Compound  Space group  Theory  Optical constant n at 589 nm
HgTeBr  C2/m  ML-r²SCAN+rVV10 shifted to the HSE06 gap  3.32
Sr3LaFe2Nb2O12  P1  ML-r²SCAN+U shifted to the HSE06 gap  2.14